Estimated by a model fitted to DFT

estimated r²SCAN+rVV10 run on Cmcm BaPd(010) on R-3m Y2C(10-14) finished: W_sep = 0.85 J m⁻²
estimated r²SCAN+rVV10 run on Ta(110) deposited on YNi2(100) finished: W_sep = 3.8 J m⁻²